Learned estimates of DFT results.

Compound, Space group, Theory, Electron density-of-states effective mass [m0]
CdSiVO5, C2/c, ML-r2SCAN+U, 3
Rb2KUCl6, C2/m, ML-r2SCAN+U, 0.6
orthorhombic C₃H₅CdTcO₂S, "P2₁2₁2₁, no. 19", ML-r2SCAN+rVV10, 10
BrH4BeF3, P21/c, ML-r2SCAN+rVV10, 0.6
triclinic Li₂CrV(Ga₂O₇)₂, "P1, no. 1", ML-r2SCAN+U, 10
trigonal MgCa₄S₅, "P3m1, no. 156", ML-r²SCAN, 1.2
orthorhombic BaSrMgAs₂, "Cmc2₁, no. 36", ML-r2SCAN+rVV10, 0.5
Ba3RaPb2S6, P3221, ML-r²SCAN, 1.2